Machine-learning estimates, not calculations

Q: What does ML-HSE06 hybrid DFT give for the Si_Hf–Naᵢ pair in monoclinic HfO₂?
A: The pairing energy (positive means attraction) for Si_Hf (q = -1) + Naᵢ (q = +1) → (Si_Hf–Naᵢ) (q = 0) is 1.07 eV.